ML estimates for known or invented materials (not calculations):

Q: What does ML-r²SCAN give for amorphous SiO2/HfO2 with an oxide layer of 75% Pa and 25% Al (remark: a learned potential made the glass; this method failed a lab check; the HfO2 is largely crystalline)?
A: The threshold-voltage change (ΔV_TH) is -0.107 V.

Q: What does ML-r²SCAN give for amorphous SiO2/HfO2 with an oxide layer of 75% Sc and 25% W (remark: a learned potential made the glass; this method failed a lab check; the HfO2 is largely crystalline)?
A: The threshold-voltage change (ΔV_TH) is -0.123 V.

Task: estimate the ML-r²SCAN result for amorphous SiO2/HfO2 with an oxide layer of 50% Sn and 50% Ta (remark: a learned potential made the glass; this method failed a lab check; the HfO2 is largely crystalline).
Answer: threshold-voltage change (ΔV_TH) -0.168 V

Q: What does ML-r²SCAN give for the a-SiO2/a-HfO2 heterostructure with a ternary oxide interlayer of 75 cation% Ti and 25 cation% Cs (remark: a learned potential made the glass; this method failed a lab check; the HfO2 is largely crystalline)?
A: The threshold-voltage change (ΔV_TH) is -0.651 V.

Task: estimate the ML-r²SCAN result for the a-SiO2/a-HfO2 heterostructure with a ternary oxide interlayer of 50 cation% Ac and 50 cation% Sc (remark: a learned potential made the glass; this method failed a lab check; the HfO2 is largely crystalline).
Answer: threshold-voltage change (ΔV_TH) -0.413 V

Task: estimate the ML-r²SCAN result for the a-SiO2/a-HfO2 heterostructure with a ternary oxide interlayer of 75 cation% Li and 25 cation% Mg (remark: a learned potential made the glass; this method failed a lab check; the HfO2 is largely crystalline).
Answer: threshold-voltage change (ΔV_TH) -0.750 V

Task: estimate the ML-r²SCAN result for the amorphous SiO2/HfO2 interface with 3.6×10¹⁴ cations per cm² (50% Al, 50% V) added as an oxide layer (remark: a learned potential made the glass; this method failed a lab check; the HfO2 is largely crystalline).
Answer: threshold-voltage change (ΔV_TH) 0.029 V

Task: estimate the ML-r²SCAN result for the a-SiO2/a-HfO2 heterostructure with a ternary oxide interlayer of 75 cation% Gd and 25 cation% Ce (remark: a learned potential made the glass; this method failed a lab check; the HfO2 is largely crystalline).
Answer: threshold-voltage change (ΔV_TH) -0.478 V

Task: estimate the ML-r²SCAN result for the a-SiO2/a-HfO2 heterostructure with a ternary oxide interlayer of 75 cation% Yb and 25 cation% Ta (remark: a learned potential made the glass; this method failed a lab check; the HfO2 is largely crystalline).
Answer: threshold-voltage change (ΔV_TH) -0.171 V

Task: estimate the ML-r²SCAN result for the a-SiO2/a-HfO2 heterostructure with a ternary oxide interlayer of 50 cation% Nd and 50 cation% Gd (remark: a learned potential made the glass; this method failed a lab check; the HfO2 is largely crystalline).
Answer: threshold-voltage change (ΔV_TH) -0.525 V

Q: What does ML-r²SCAN give for the a-SiO2/a-HfO2 heterostructure with a ternary oxide interlayer of 50 cation% Sn and 50 cation% Pr (remark: a learned potential made the glass; this method failed a lab check; the HfO2 is largely crystalline)?
A: The threshold-voltage change (ΔV_TH) is -0.337 V.

Q: What does ML-r²SCAN give for the a-SiO2/a-HfO2 heterostructure with a ternary oxide interlayer of 50 cation% P and 50 cation% Ti (remark: a learned potential made the glass; this method failed a lab check; the HfO2 is largely crystalline)?
A: The threshold-voltage change (ΔV_TH) is -0.310 V.

Q: What does ML-r²SCAN give for amorphous SiO2/HfO2 with an oxide layer of 75% Ge and 25% Ac (remark: a learned potential made the glass; this method failed a lab check; the HfO2 is largely crystalline)?
A: The threshold-voltage change (ΔV_TH) is -0.255 V.

Q: What does ML-r²SCAN give for the a-SiO2/a-HfO2 heterostructure with a ternary oxide interlayer of 50 cation% Tm and 50 cation% Yb (remark: a learned potential made the glass; this method failed a lab check; the HfO2 is largely crystalline)?
A: The threshold-voltage change (ΔV_TH) is -0.269 V.

Q: What does ML-r²SCAN give for the a-SiO2/a-HfO2 heterostructure with a ternary oxide interlayer of 75 cation% Th and 25 cation% Ti (remark: a learned potential made the glass; this method failed a lab check; the HfO2 is largely crystalline)?
A: The threshold-voltage change (ΔV_TH) is -0.299 V.

Task: estimate the ML-r²SCAN result for the a-SiO2/a-HfO2 heterostructure with a ternary oxide interlayer of 75 cation% Ac and 25 cation% Pm (remark: a learned potential made the glass; this method failed a lab check; the HfO2 is largely crystalline).
Answer: threshold-voltage change (ΔV_TH) -0.587 V